TaPd<sub>3</sub> on top of AlAs(110) by ML-DFT (r2SCAN) -> interface energy 0.64 J/m²
PtZn on top of ZnTe(110) by ML-DFT (r2SCAN) -> interface energy 1.04 J/m²